- K2CaSn2Se4 (space group P21/m): ML-r²SCAN+rVV10 cohesive energy with spin-orbit coupling 3.6 eV/atom